# Estimates from a network trained on simulations for possibly hypothetical materials (not calculations)

Calculations on the strontium arsenide SrAs in Amm2, No. 38 with ML-HSE06 yield a shear modulus μ of 26.4 GPa.

Calculations on Ba2CuAs2 in C2/m with ML-HSE06 yield a predicted energy gap of 0.27 eV.

With ML-r²SCAN, we obtain for a-(SiO<sub>2</sub>)<sub>0.925</sub>(Y<sub>2</sub>O<sub>3</sub>)<sub>0.075</sub> (remark: a learned potential made the glass) a per-atom formation energy of -3.02 eV per atom.

Calculations on HoTl(110) (Pm-3m) on top of TaMoN(001) (P4/nmm), lattice match 2 with ML-r²SCAN+rVV10 (remark: this method failed a lab check) yield a work of separation per unit area of 1.92 J m-2.

With ML-r²SCAN+rVV10, we obtain for Ta(110) (Im-3m) on top of Cu<sub>2</sub>CdGeTe<sub>4</sub>(001) (I-42m) (remark: this method failed a lab check) a work of separation per unit area of 2.58 J m-2.

Calculations on Al<sub>4</sub>BaSb<sub>2</sub>O<sub>12</sub> in P-4m2, No. 115 with ML-r²SCAN yield an average lattice thermal conductivity κ<sub>L</sub> at 300 K without isotope scattering (Boltzmann transport equation, r2SCAN) of 8.8 W m⁻¹ K⁻¹.

Calculations on HfZrO<sub>4</sub>(001) (P-1) [baddeleyite (001)] with a Fe(110) (Im-3m) overlayer with ML-r²SCAN+rVV10 with HSE06 band edges (remark: this method failed a lab check) yield a Schottky barrier height for electrons of 1.35 eV.

Calculations on Zn<sub>6</sub>Pt<sub>6</sub>CuIn<sub>16</sub> intermetallic in Immm, No. 71 with ML-r²SCAN yield a bulk modulus of 89 GPa.

Calculations on the cesium lanthanum yttrium oxide Cs<sub>3</sub>La<sub>2</sub>YO<sub>6</sub> in P-1, No. 2 with ML-r²SCAN yield an ε<sub>∞</sub> of 3.77.

Calculations on the a-SiO<sub>2</sub>/a-HfO<sub>2</sub> heterostructure with a ternary oxide interlayer of 75 cation% In and 25 cation% Po with ML-r²SCAN (remark: a learned potential made the glass; this method failed a lab check; the HfO2 is largely crystalline) yield a shift in threshold voltage of -0.438 V.

Calculations on monolayer SnS2 on NbSe2 with ML-r²SCAN+rVV10 yield a work of separation without relaxation of 0.24 J m-2.

With ML-r²SCAN, we obtain for a-Ta<sub>73</sub>Nb<sub>7</sub>B<sub>15</sub>N<sub>5</sub> (remark: a learned potential made the glass; the modulus is about 15% above a fully relaxed glass's) a modulus of elasticity in tension of 185 GPa.